{"compound": "Sr₁₇BaC₂O₂₄", "space_group": "C2, monoclinic", "method": "ML-HSE06", "birefringence": 0.018}
{"compound": "InBiCs₂S₄", "space_group": "P2/c, monoclinic", "method": "ML-r²SCAN, of the electrons alone, at long wavelengths", "birefringence": 0.366}
{"compound": "VGd₃O₇", "space_group": "Fm3̄m, cubic", "method": "ML-HSE06", "birefringence": 0.003}
{"compound": "CaAgTeF", "space_group": "P4/nmm", "method": "ML-HSE06", "birefringence": 0.220}
{"compound": "AgYMo2O8", "space_group": "P-1", "method": "ML-r²SCAN", "birefringence": 0.132}
{"compound": "PdCdS₄", "space_group": "P2₁/c, monoclinic", "method": "ML-HSEsol, of the electrons alone, at long wavelengths", "birefringence": 0.223}
{"compound": "Sc₂MnS₄", "space_group": "C2/m, monoclinic", "method": "ML-HSE06", "birefringence": 0.125}
{"compound": "V₅Cs₃O₁₄", "space_group": "P31m, trigonal", "method": "ML-HSE06", "birefringence": 0.290}
{"compound": "Ge(N₂H₆)F₆·H₂O", "space_group": "Pnma, orthorhombic", "method": "ML-HSE06", "birefringence": 0.016}
{"compound": "PtBa₃Se₂", "space_group": "Immm, orthorhombic", "method": "ML-HSE06", "birefringence": 0.041}
{"compound": "Zn₄CdTe₄Se", "space_group": "Imm2, orthorhombic", "method": "ML-HSE06", "birefringence": 0.012}
{"compound": "CaSeO₃", "space_group": "Pnma, orthorhombic", "method": "ML-r²SCAN", "birefringence": 0.104}
{"compound": "Se₂O", "space_group": "C2, monoclinic", "method": "ML-HSE06", "birefringence": 0.724}
{"compound": "Sn₂Mg₆Ge", "space_group": "Immm, orthorhombic", "method": "ML-HSE06", "birefringence": 0.013}
{"compound": "Ca₃BP₃", "space_group": "Cmce, orthorhombic", "method": "ML-r²SCAN and r²SCAN+rVV10", "birefringence": 0.361}
{"compound": "Al₂SrGe₂O₈", "space_group": "C2/c, monoclinic", "method": "ML-r²SCAN", "birefringence": 0.017}